Properties predicted by machine learning

ML-r2SCAN+rVV10 gives Im-3m Cr(111) on Pnma SnSe(100) (remark: this method failed a lab check) a work of separation of 2.2 J m-2.
ML-r²SCAN gives Pt3Cu3In2 (space group P-62m, no. 189) an E_f of -0.3 eV per atom.